Calculated results with some random noise added

At the approximate r2SCAN level, Au interstitial [+1] in crystalline InGaZnO4, with Ga and Zn ordered in rows (remark: r2SCAN's barrier changed by +0.31 eV from the smaller supercell to the larger, so it may not be converged in the cell's size) shows a migration barrier (along [0 1 0]) of 0.88 eV. According to approximate HSE06, one In atom in place of a host Ga atom next to Be on the Ga sublattice in β-Ga2O3 (C2/m) has a +1/0 thermodynamic level (from VBM) of 0.37 eV. According to approximate HSE06, Mg on Si's site next to P on Si's site in quartz (SiO2) (P3221) (remark: the host may rearrange around Mg_Si–P_Si(-3); Mg_Si–P_Si(-3) may not be converged) has a transition level above valence band (-1/-3) of 7.48 eV. At the approximate HSE06 level, a complex of C replacing an O atom and Ta at a Hf site in polar orthorhombic HfO2 (remark: C_O–Ta_Hf(+7) may not be converged; the host may rearrange around C_O–Ta_Hf(+5)) shows a transition level below conduction band (+7/+5) of 4.13 eV. At the approximate HSE06 level, diffusing N interstitials carrying total charge -1 in CaF2 (fluorite-type, unpaired electrons: 2) shows a migration enthalpy (in all three dimensions) of 0.41 eV. At the approximate r2SCAN level, interstitially diffusing In [+1] in GaN (wurtzite) (remark: In r2SCAN a form with the displaced host atom further from the guest, or the host further rearranged, lies up to 0.2 eV below the lowest compact form) shows an activation energy for migration (within the (0 0 1) plane) of 1.76 eV. According to approximate HSE06, one Ga atom in place of a host Si atom directly beside Na at an interstitial site in c-Si has a binding energy (positive if they attract) (Fermi level at the valence band's top) of 0.45 eV. At the approximate HSE06 level, the Ga-on-Mg substitution in the first coordination shell of the H_i defect in B1 MgO shows a binding energy (attraction positive) for Ga_Mg(-1) + H_i(-1) → Ga_Mg–H_i(-2) of 0.43 eV. According to approximate HSE06, the F_O-F_O pair in rutile SnO2 has a binding energy (positive if they attract) (Fermi level at mid-gap) of 0.15 eV. According to approximate HSE06, Y replacing an Al atom paired with Zr at an Al site in α-Al2O3 has a +1/0 transition level relative to the CBM (downward) of 2.4 eV. According to approximate HSE06, the first-neighbour pair formed by substitutional N on the O site and a single Cu atom replacing Zn in zincite (ZnO) has a neutral-state association energy of 0.61 eV. According to approximate HSE06, C substituting for Si paired with Al substituting for Si at nearest-neighbour distance in beta-Si3N4 has a complex binding energy with E_F at mid-gap of 0.47 eV.